Machine-learning estimates, not calculations

We ran surrogate r2SCAN+rVV10 on P63/mcm Hf5Si3(10-10) on F-43m GaAs(110) (remark: this method failed a lab check: work of separation) and found that its work of separation is 2.48 J/m².